Within ML-DFT-r2SCAN, Sb solute in Cu at 800 K is found to have a Gibbs energy of GB segregation of -0.71 eV. Sr2Al11Co11Ru2 (space group P-1, No. 2) was studied in ML-DFT-r2SCAN, where its plasma energy equals 2.08 eV. Within ML-DFT-HSE06, Rb3ScO3 (space group C2/m, No. 12) is found to have an estimated bandgap of 3.93 eV. Within ML-HSE06+SOC, the junction between In0.1875Al0.125Ga0.6875As0.75P0.25 and In0.375Al0.625As0.75Sb0.25 on GaAs(110) (remark: this method failed a lab check) is found to have a valence band offset (In0.1875Al0.125Ga0.6875As0.75P0.25 relative to In0.375Al0.625As0.75Sb0.25) of -0.44 eV. Within ML-DFT-r2SCAN, La16Co3Ni4Pd3 (space group Cm, No. 8) is found to have an incompressibility of 38.3 GPa. Within ML-r²SCAN+rVV10, La3C2 (space group P-3m1, No. 164) is found to have an incompressibility of 36.8 GPa. Within ML-r²SCAN with HSE06 band edges, Hf5Sn3 on a CdSe(000-1) substrate (remark: this method failed a lab check) is found to have an n-SBH of -0.03 eV. Within ML-r²SCAN+rVV10, an Y(0001) coating on scheelite-structured BaWO4(001) (remark: this method failed a lab check) is found to have an interfacial work of separation of 1.52 J/m^2. Within ML-DFT-r2SCAN, NaTi8O13 (space group R-3) is found to have an E_f of -3.10 eV per atom. Within ML-DFT-r2SCAN, non-crystalline Al0.4Si0.36Sc0.24Ox (remark: a learned potential made the glass) is found to have an estimated electronic gap counting tail states of 4.27 eV. Within ML-DFT-r2SCAN, the (110) surface of Ag7Sn4 (space group Pnma) is found to have a work function Φ of 4.31 eV. Within ML-DFT-r2SCAN, the (001) surface of Sc2Sn2O5 (space group C2/c) is found to have an ionisation energy of 5.17 eV. Within ML-DFT-r2SCAN, Ce3MnAlS7 (space group P6_3, No. 173) (T/K = 300) is found to have a lattice thermal conductivity without isotope scattering of 1.70 W/mK. Within ML-DFT-r2SCAN, the Ca–Sc antisite pair in eringaite (Ca3Sc2Si3O12) (charge: 0) is found to have a formation energy of a close antisite pair of 1.94 eV. AcHoTe5O13 (space group P-42_1m, No. 113) was studied in ML-evGW0 (remark: 4f levels left out), where its estimated bandgap equals 5.21 eV. Within ML-HSE06+SOC, the junction between Si0.53125Ge0.34375Sn0.125 and Al0.9375In0.0625As on Si0.25Ge0.75(001) (remark: this method failed a lab check) is found to have a conduction band offset (In0.0625Al0.9375As relative to Si0.53125Ge0.34375Sn0.125) of 0.11 eV.